A fitted model's guesses (not calculations).

formula, space group, theory, "directionally averaged lattice thermal conductivity κl at 300 K for a monoisotopic composition (Peierls–Boltzmann equation, r2SCAN) [W/(m·K)]"
orthorhombic AgSbTeS, "Fdd2, orthorhombic", ML-r2SCAN+D4, 0.51